Machine-learning estimates, not calculations

ML-estimated HSE06 predicts that a Ta-for-Ga substitution next to a Sc-for-In substitution in CuAu-I ordered In0.5Ga0.5As [P-4m2] (alloy in an ordered configuration) has an association energy (positive means attraction) for Fermi energy at mid-gap of 0 eV.
surrogate HSE06 predicts that a Hf-for-In substitution next to a C-for-In substitution in bixbyite In2O3 [Ia-3] (remark: shallow levels aren't counted) has a (+2/+1) charge transition level above the VBM of 2.59 eV.
ML-estimated HSE06 predicts that a Ta-for-Al substitution next to a N-for-O substitution in sapphire (Al2O3) (remark: shallow levels aren't counted) has a (+2/+1) charge transition level above the VBM of 1.15 eV.
estimated HSE06 gives vanadium diffusing interstitially in Mo1 S2 [P6_3/mmc] (bulk 2H, charge state +1) a migration barrier of 1.17 eV.
ML-estimated r2SCAN predicts that Si diffusing interstitially in ordered Hf0.5Zr0.5O2 [Pc] (ordered ferroelectric, charge state 0) has a migration barrier of 1.26 eV.
ML-HSE06 predicts that Al on Zn's site next to interstitial Zn in InGaZnO4 [P2/m] (an ordered alloy) (remark: shallow levels aren't counted) has a (+3/+1) charge transition level above the VBM of 2.46 eV.
ML-predicted HSE06 predicts that the C vacancy next to a P-for-Si substitution in 3C-SiC (remark: shallow levels aren't counted) has a (+1/0) charge transition level above the VBM of 1.9 eV.
surrogate HSE06 gives Ru migration by the interstitial mechanism in ZnTe [F-43m] (zinc-blende, charge +3) a migration barrier of 1.25 eV.